Machine-learning estimates, not calculations

ML-estimated r2SCAN+rVV10 predicts that a NbC(100) (Fm$\bar{3}$m)/Nb$_{2}$B$_{3}$(010) (Cmcm) stack has a W$_{sep}$ of 5.4 J/m2.
ML-estimated r2SCAN+rVV10 predicts that a Ti$_{2}$GaC(0001) (P6$_{3}$/mmc)/LaN(100) (Fm$\bar{3}$m) stack (remark: this method failed a lab check: work of separation) has a W$_{sep}$ of 2.51 J/m2.
ML-estimated r2SCAN+rVV10 gives a PaAs(100) (Fm$\bar{3}$m)/BP(100) (F$\bar{4}$3m) stack (remark: this method failed a lab check: work of separation) a W$_{sep}$ of 2.32 J/m2.
ML-estimated r2SCAN+rVV10 gives an Os(10$\bar{1}$0) (P6$_{3}$/mmc)/Na$_{2}$HgO$_{2}$(110) (I4/mmm) stack (remark: this method failed a lab check: work of separation) a W$_{sep}$ of 2.11 J/m2.
ML-estimated r2SCAN+rVV10 predicts that P213 RuSi(100) on P4/nmm LaOF(001) has a W$_{sep}$ of 0.97 J/m2.
ML-estimated r2SCAN+rVV10 gives a LaS(100) (Fm$\bar{3}$m)/MgO(100) (Fm$\bar{3}$m) stack (remark: this method failed a lab check: work of separation) a W$_{sep}$ of 0.48 J/m2.
ML-estimated r2SCAN+rVV10 gives a Sr$_{4}$P$_{2}$O(001) (I4/mmm)/HfO$_{2}$(001) (P4$_{2}$/nmc) stack a W$_{sep}$ of 0.94 J/m2.
ML-estimated r2SCAN+rVV10 gives P6/mmm LaGa2(0001) on Pbca ZnAs(100) (remark: this method failed a lab check: work of separation) a W$_{sep}$ of 2.31 J/m2.
ML-estimated r2SCAN+rVV10 predicts that a PbSe(100) (Fm$\bar{3}$m)/RbMnF$_{3}$(100) (Pm$\bar{3}$m) stack has a W$_{sep}$ of 0.75 J/m2.
ML-estimated r2SCAN+rVV10 gives I41/amd MoB(001) on Fm-3m LiBr(110) (remark: this method failed a lab check: work of separation) a W$_{sep}$ of 0.46 J/m2.
ML-estimated r2SCAN+rVV10 predicts that a LaPb$_{3}$(100) (Pm$\bar{3}$m)/KI(110) (Fm$\bar{3}$m) stack (remark: this method failed a lab check: work of separation) has a W$_{sep}$ of 0.36 J/m2.
ML-estimated r2SCAN+rVV10 predicts that a NbAs(103) (I4$_{1}$md)/Li$_{2}$Te(111) (Fm$\bar{3}$m) stack (remark: this method failed a lab check: work of separation) has a W$_{sep}$ of 0.57 J/m2.
ML-estimated r2SCAN+rVV10 predicts that Nb(110) in contact with quartz-structured SiO$_{2}$(0001) (remark: this method failed a lab check: a work of adhesion's change between two substrates) has a W$_{sep}$ of 0.31 J/m2.
ML-estimated r2SCAN+rVV10 gives Fd-3m MgCu2(111) on R-3m Y2C(0001) a W$_{sep}$ of 2.88 J/m2.
ML-estimated r2SCAN+rVV10 gives an Ag(111) (Fm$\bar{3}$m)/Ba$_{2}$PbO$_{4}$(110) (I4/mmm) stack (remark: this method failed a lab check: work of separation) a W$_{sep}$ of 0.99 J/m2.
ML-estimated r2SCAN+rVV10 gives a TiO$_{2}$(101) (I4$_{1}$/amd)/Au$_{2}$O$_{3}$(010) (Fdd2) stack a W$_{sep}$ of 2.2 J/m2.